None of the values below was calculated or measured; each is a machine-learned estimate of what the named method would yield. Some random noise has been added.

In the estimated HSE06 description of the Cr_Al substitutional defect immediately neighbouring one Mo atom in an interstitial position in rhombohedral LaAlO3, the pair binding energy (neutral charge states, negative if unbound) is 1.92 eV.
As for B substituting for Si with Ga at a site normally held by Ge as its nearest neighbour in SiGe (remark: all defects neutral), the pair binding energy with estimated HSE06 comes out at -0.15 eV.
Estimated HSE06 interstitial detachment energy (cost of moving the added interstitial far from the cluster, all species neutral) for a monovacancy with four S substituted in its first shell in silicon with an extra Al atom between lattice sites attached: 1.43 eV.
System: substitutional Sn on the Si site at the junction of K and Si(001) (remark: an idealized interface); functional: estimated r2SCAN; minimum segregation energy (interface minus semiconductor interior, at the most favourable site): about -1.0 eV.
The estimated r2SCAN functional places the segregation energy for Se occupying one Si site at the amorphous Tm0.7Al0.3O0.91N0.39/SiGe3(001) interface (remark: an idealized interface; a learned potential made the glass) at -2.97 eV.
For the 1NN complex of one Ag atom in place of a host Ge atom with an interstitial F atom in germanium (remark: all defects neutral), estimated HSE06 gives the defect-defect binding energy as about 0.9 eV.
Result for the Co interstitial bound to the vacancy-centred C3V cluster in germanium, estimated HSE06 level, capture energy (drop in energy on adding one neutral interstitial to the neutral cluster): 2.7 eV.
In estimated HSE06, the neutral binding energy (referenced to the two isolated neutral defects, positive if pairing is favoured) associated with a pair of adjacent defects in GaAs (F-43m) comprising the Mn_i defect and Sn at a site normally held by Ga is about 0.64 eV.
Question: For the vacancy-centred CGaV cluster in Si (Fd-3m), what is the total complex binding energy (summed formation energies of the neutral constituents minus that of the neutral cluster) in estimated HSE06? Answer: 2.2 eV.
For Co(0001) on sinoite-type Si2N2O(110) with N at a dose of 6.6e14 cm^-2 between them (remark: this method failed its lab check), the estimated r2SCAN+rVV10 interfacial work of separation is 1.4 J/m².
Note on a pair of adjacent defects in rock-salt MgO comprising Se occupying one O site and the Hf_i defect: neutral complex binding energy with estimated HSE06 is 1.29 eV.
System: an extra Zn atom between lattice sites at the PtGe/Si(111) interface (remark: an idealized interface); functional: estimated r2SCAN; interfacial segregation energy (energy at the preferred interface site, taking the semiconductor interior as zero): -1.65 eV.
In the case of the Pt(111)/PtCoO2(01-12) (delafossite structure) interface with a sheet density of 9.7e14 S atoms per cm² (remark: this method has passed no lab check, and failed one on pairs that react), the work of separation (relaxed separated slabs minus the joined interface, per unit area, with the impurity on its preferred side) from estimated r2SCAN+rVV10 is 1.2 J/m2.
